Note: every value here is a machine-learned estimate of the named method's result; none was calculated or measured. Some random noise has been added.

Entry for the TiN(001)-on-quartz-type SiO2(0001) interface carrying an amount of P equivalent to 0.54 ML (remark: not checked against measurements): estimated r2SCAN work of separation = 0.0 J/m².
Estimated HSE06 | the complex formed when the Zr interstitial joins the B3V complex in silicon | interstitial detachment energy (cost of moving the added interstitial far from the cluster, all species neutral) | about 4.44 eV
For the relaxed separation work (lower of the values for leaving the impurity on the film or on the substrate) for an interface holding a sheet density of 7.9e14 H atoms per cm² between Cr(110) and N-ended Ti3AlN(001) (antiperovskite structure) (remark: not checked against measurements), the estimated r2SCAN value is 2.8 J/m2.
The estimated r2SCAN+rVV10 work of separation (relaxed separated slabs minus the joined interface, per unit area, with the impurity on its preferred side) for Li(110) bonded to N-ended Ta2N(-12-11) (ε-Fe2N structure) with a sheet density of 7.8e14 H atoms per cm² in between (remark: this method has passed no lab check, and failed one on pairs that react) is about 1.9 J/m2.
[estimated HSE06] The pair binding energy for the nearest-neighbour configuration of Zr on the Ti sublattice and the Ru interstitial in TiO2 (P42/mnm) (remark: all defects neutral) is 0.4 eV.
Density functional theory with estimated HSE06 puts the binding energy of the added interstitial for an extra Ti atom between lattice sites held at a cluster of four Bi substituted next to a vacancy in Ge (remark: all defects neutral) at 0.88 eV.
Note that the estimated r2SCAN work of separation after relaxation for the interface between Pd(111) and corundum-type In2O3(11-20) containing F at 3.3 atoms per nm² (remark: not checked against measurements) is about 1.3 J/m2.
With exchange and correlation described by estimated r2SCAN, the relaxed work of separation (cost per unit area of detaching the film, with the impurity on the more favourable face) for In(101) in contact with MgF2(110) (rutile structure) across an interface containing 1.4e15 atoms/cm² of F (remark: not checked against measurements) is 0.9 J/m2.
System: a film of TiAl(101) on Ti-ended Ti5Si3(10-11) (Mn5Si3 structure) with an amount of O equivalent to 0.89 ML at the interface (remark: this method has passed no lab check, and failed one on pairs that react); functional: estimated r2SCAN+rVV10; relaxed work of separation: about 2.7 J/m2.
For the work of separation (relaxed, with the impurity staying on whichever surface gives the lower energy) for a layer of Cu(111) on a substrate of orthorhombic perovskite-type LaGaO3(100) with B at 0.50 monolayer coverage sandwiched between them (remark: this method failed a lab check: a work of adhesion's change between two substrates), the estimated r2SCAN+rVV10 value is 1.7 J/m2.
Note on an extra C atom between lattice sites at the Si(001) face beneath a layer of amorphous Hf0.6Mg0.4O1.6 (remark: an idealized interface; a learned potential made the glass): segregation energy (final minus initial energy as the dopant leaves the semiconductor interior for the best interface site) with estimated r2SCAN is about -1.57 eV.
Going by estimated HSE06, the defect-defect binding energy for substitutional P on the Ti site adjacent to an interstitial S atom in SrTiO3 (remark: all defects neutral) should be about 4.2 eV.
The estimated HSE06 prediction for the incremental binding energy (separate cluster and interstitial minus the combined complex, all neutral) of the complex formed when interstitial Al joins the vacancy-dopant cluster P2V in Ge (Fd-3m) is 5.03 eV.
If estimated HSE06 is used for the nearest-neighbour pair of interstitial W and interstitial H in InP, the resulting complex binding energy (sum of the two neutral formation energies minus that of the neutral pair) is 1.7 eV.
